Estimated by a model fitted to DFT

A Sc$_{Hf}$-Na$_{i}$ pair in hafnium zirconate (HfZrO$_{4}$) (Pc) (atomically ordered alloy) was studied in surrogate HSE, where its E$_{b}$ (E$_{F}$ = E$_{v}$ + E$_{g}$/2, isolated defects minus complex) equals 0.43 eV.

Within ML-predicted HSE, Fe on Ga's site next to Mo on Ga's site in beta-Ga2O3 (C2/m) is found to have an E$_{b}$ ((Fe$_{Ga}$–Mo$_{Ga}$)$^{••}$ from Fe$_{Ga}^{×}$ + Mo$_{Ga}^{••}$, isolated defects minus complex) of 0.09 eV.

Within ML-predicted HSE, a C$_{i}$-Co$_{i}$ pair in monoclinic hafnium(IV) oxide is found to have an E$_{b}$ ((C$_{i}$–Co$_{i}$)$^{•••••}$ from C$_{i}^{••••}$ + Co$_{i}^{•}$, isolated defects minus complex) of -0.59 eV.

Within ML-predicted HSE, an As$_{Zr}$-N$_{i}$ pair in monoclinic zirconium(IV) oxide (P2$_{1}$/c) is found to have an E$_{b}$ ((As$_{Zr}$–N$_{i}$)$^{••••}$ from As$_{Zr}^{•}$ + N$_{i}^{•••}$, isolated defects minus complex) of 0.62 eV.

Within surrogate HSE, a Cu$_{Si}$-Na$_{i}$ pair in low quartz (silicon(IV) oxide) is found to have an E$_{b}$ (neutral pair from neutral constituents, isolated defects minus complex) of 7.53 eV.

Within surrogate HSE, a V$_{N}$-Na$_{i}$ pair in gallium mononitride (GaN) is found to have an E$_{b}$ ((V$_{N}$–Na$_{i}$)$^{••}$ from V$_{N}^{•}$ + Na$_{i}^{•}$, isolated defects minus complex) of -0.14 eV.

Within surrogate HSE, As on N's site next to Fe on Al's site in wurtzite AlN (P63mc) is found to have an E$_{b}$ ((As$_{N}$–Fe$_{Al}$)$^{•}$ from As$_{N}^{•}$ + Fe$_{Al}^{×}$, isolated defects minus complex) of 1.16 eV.

An Au$_{Si}$-Pd$_{Si}$ pair in elemental silicon (Si) was studied in ML-predicted HSE, where its E$_{b}$ ((Au$_{Si}$–Pd$_{Si}$)′ from Au$_{Si}$′ + Pd$_{Si}^{×}$, isolated defects minus complex) equals 1.59 eV.

Within ML-predicted HSE, a W$_{In}$-W$_{In}$ pair in c-diindium trioxide is found to have an E$_{b}$ (neutral pair from neutral constituents, isolated defects minus complex) of -0.97 eV.

A B$_{C}$-V$_{C}$ pair in diamond (carbon) was studied in surrogate HSE, where its E$_{b}$ (E$_{F}$ = E$_{v}$ + E$_{g}$/2, isolated defects minus complex) equals 1.92 eV.

Within estimated HSE, a F$_{i}$-K$_{i}$ pair in anatase titanium(IV) oxide is found to have an E$_{b}$ ((F$_{i}$–K$_{i}$)$^{•}$ from F$_{i}^{×}$ + K$_{i}^{•}$, isolated defects minus complex) of 0.22 eV.

A C$_{O}$-H$_{i}$ pair in zinc monoxide (ZnO) was studied in ML-predicted HSE, where its E$_{b}$ (neutral pair from neutral constituents, isolated defects minus complex) equals 1.97 eV.